ML-r2SCAN+rVV10 predicts that the SnF4(001) (I4/mmm)/LuNiSb(110) (F-43m) interface has a shortest interatomic distance across the interface of 2.01 Å.
ML-r2SCAN+rVV10 predicts that the Ta2O5(110) (C2/c)/SrGa4O7(110) (C2/c) interface has a shortest interatomic distance across the interface of 1.90 Å.
ML-r2SCAN+rVV10 predicts that the WO3(001) (P4/nmm)/AlGaAs2(100) (P-4m2) [zincblende (110)] interface has a shortest interatomic distance across the interface of 1.78 Å.
ML-r2SCAN+rVV10 gives the HfRu(100) (Pm-3m)/CaF2(110) (Fm-3m) interface a shortest interatomic distance across the interface of 2.20 Å.
ML-r2SCAN+rVV10 gives the ZrSi2(010) (Cmcm)/InGaO3(0001) (P63/mmc) interface a shortest interatomic distance across the interface of 1.97 Å.
ML-r2SCAN+rVV10 predicts that P4/mmm TiAl(101) on P63/mmc BaAgSb(10-10), fit 2 has a shortest interatomic distance across the interface of 2.62 Å.
ML-r2SCAN+rVV10 predicts that F-43m LiAlSi(110) on I-42d AgAlSe2(101) has a shortest interatomic distance across the interface of 2.42 Å.
ML-r2SCAN+rVV10 gives Fm-3m GdSb(100) on P-6m2 WC(10-10) a shortest interatomic distance across the interface of 2.27 Å.
ML-r2SCAN+rVV10 gives the Ni(111) (Fm-3m)/TlInS2(10-10) (P63/mmc) interface a shortest interatomic distance across the interface of 2.23 Å.
ML-r2SCAN+rVV10 gives the Ti2InN(0001) (P63/mmc)/CoSi2(111) (Fm-3m) interface, fit 3 a shortest interatomic distance across the interface of 2.45 Å.
ML-r2SCAN+rVV10 predicts that the Na2S5(011) (Pnma)/HfZrO4(001) (P-1) [baddeleyite (001)] interface has a shortest interatomic distance across the interface of 2.23 Å.
ML-r2SCAN+rVV10 predicts that the Li(110) (Im-3m)/ScRh3(111) (Pm-3m) interface has a shortest interatomic distance across the interface of 2.51 Å.
ML-r2SCAN+rVV10 predicts that the Ba3As14(010) (P21/c)/FePt(101) (P4/mmm) interface has a shortest interatomic distance across the interface of 2.40 Å.
ML-r2SCAN+rVV10 predicts that the Zn(0001) (P63/mmc)/SrP(10-10) (P-62m) interface has a shortest interatomic distance across the interface of 2.42 Å.
ML-r2SCAN+rVV10 predicts that the TiSi2(010) (Cmcm)/LaAsTe(001) (Pnma) interface has a shortest interatomic distance across the interface of 2.67 Å.
ML-r2SCAN+rVV10 predicts that I41/amd YPO4(100) on P-4m2 AlGaAs2(112) [zincblende (110)] has a shortest interatomic distance across the interface of 1.87 Å.
ML-r2SCAN+rVV10 gives the Cu6Sn5(110) (C2/c)/WS2(0001) (P63/mmc) interface a shortest interatomic distance across the interface of 2.33 Å.
ML-r2SCAN+rVV10 predicts that the MgCl2(0001) (P-3m1)/CdP2(100) (Pna21) interface has a shortest interatomic distance across the interface of 3.24 Å.
ML-r2SCAN+rVV10 predicts that I41/amd MoB(001) on Pm-3m LaPb3(110), fit 2 has a shortest interatomic distance across the interface of 2.51 Å.
ML-r2SCAN+rVV10 predicts that the CdCl2(0001) (R-3m)/SrTiO3(100) (Pm-3m) interface, fit 2 has a shortest interatomic distance across the interface of 2.98 Å.
ML-r2SCAN+rVV10 gives the GaN(100) (F-43m)/Ta2Se3(10-1) (P21/m) interface, fit 2 a shortest interatomic distance across the interface of 1.94 Å.
ML-r2SCAN+rVV10 predicts that Fddd SrN6(113) on Fm-3m Fe3Al(100) has a shortest interatomic distance across the interface of 1.98 Å.
ML-r2SCAN+rVV10 gives the MnIr(110) (P4/mmm)/InAs(110) (F-43m) interface a shortest interatomic distance across the interface of 2.43 Å.
ML-r2SCAN+rVV10 predicts that the SiC(110) (F-43m)/InGaO3(11-20) (P63/mmc) interface has a shortest interatomic distance across the interface of 1.65 Å.